- Ca2ZrTiSi2O10 (space group #2), at 300 K: ML-r2SCAN meta-GGA lattice contribution to thermal conductivity in the isotopically pure limit 3.3 W/m-K